Estimates for ideal, clean interfaces

| Formula | Functional | Remark | Work of separation [J m-2] |
|---|---|---|---|
| cubic NbO(100) on a cubic PbSe(100) substrate | surrogate r²SCAN+rVV10 | this method failed a lab check: work of separation | 1.92 |
| Cu(111)/rhenium diboride-structured ReB2(11−20) interface | surrogate r²SCAN+rVV10 | this method has passed no lab check, and failed one on pairs that react | 3.88 |
| Rh(111)/FeSi-structured RhSi(110) interface | surrogate r²SCAN+rVV10 | this method has passed no lab check, and failed one on pairs that react | 4.02 |
| orthorhombic WP2(111) on a tetragonal CoPt(100) substrate | surrogate r²SCAN+rVV10 | - | 3.51 |
| Cmcm NiB(010) on R-3m PtCoO2(0001) | surrogate r²SCAN+rVV10 | - | 4.53 |
| Ir(001)/wurtzite-structured AlN(10−10) interface | surrogate r²SCAN+rVV10 | this method failed its lab check | 3.36 |
| cubic RhSi(110) on a cubic GaP(110) substrate | surrogate r²SCAN+rVV10 | this method failed a lab check: work of separation | 1.39 |
| orthorhombic AlO2H(100) on a trigonal SrGeTeO6(11-20) substrate | surrogate r²SCAN+rVV10 | - | 0.92 |
| Ru(0001)/W-terminated tungsten carbide-structured WC(0001) interface | surrogate r²SCAN+rVV10 | this method has passed no lab check, and failed one on pairs that react | 6.07 |
| P21/m TaSe3(001) on Ia-3d Y3Al5O12(110) | surrogate r²SCAN+rVV10 | this method failed a lab check: work of separation | 0.77 |
| orthorhombic CoGe2(110) on a trigonal Ti2O(01-11) substrate | surrogate r²SCAN+rVV10 | - | 3.45 |
| bcc Cs(111) on a hexagonal Mg(0001) substrate | surrogate r²SCAN+rVV10 | - | 0.44 |